Surrogate-model predictions (not first-principles results)

Task: estimate the ML-hybrid DFT (HSE06) result for amorphous Ga–Si–Sb–Te (8 at.% Ga, 6 at.% Si, 39 at.% Sb and 47 at.% Te) (remark: a learned potential made the glass).
Answer: estimated E_gap (excl. tail states) 1.3 eV

Task: estimate the ML-r²SCAN+D3 result for amorphous Si–Sb–Te (11 at.% Si, 20 at.% Sb and 69 at.% Te) (remark: a learned potential made the glass).
Answer: estimated E_gap (excl. tail states) 1.0 eV

Task: estimate the ML-DFT (r2SCAN) result for amorphous Si-La-Al-O-N (cation ratio Si:La:Al = 82:13:5, N/(N+O) = 0.31) (remark: a learned potential made the glass).
Answer: estimated band gap Eg including band-tail states 3.4 eV

Q: What does ML-r²SCAN+D3 give for amorphous Ga–As–Te–Se (8 at.% Ga, 26 at.% As, 11 at.% Te and 55 at.% Se) (remark: a learned potential made the glass)?
A: The estimated E_gap (excl. tail states) is 1.5 eV.